Machine-learning estimates for possibly hypothetical materials (not simulated directly)

| Crystal | Space group | Functional | Result |
|---|---|---|---|
| ZnIH | Cmmm, no. 65 | ML-r²SCAN + spin-orbit coupling | coefficient α of the SOC-induced valence-band spin splitting 0.000 eV Å |
| LiZnBeAlS4 | P2_1, no. 4 | ML-DFT-HSE06 | predicted Eg (with SOC) 4.7 eV |
| Al0.1875Ga0.8125As0.75P0.25/Al0.1875Ga0.8125As0.1875P0.375Sb0.4375 on In0.4375Al0.5625As(001) | - | ML-HSE06 + spin-orbit coupling | predicted bandgap of the second layer 1.2 eV |
| PrAlTe3 | C2/m | ML-r²SCAN+rVV10 | first-moment Debye temperature 254 K |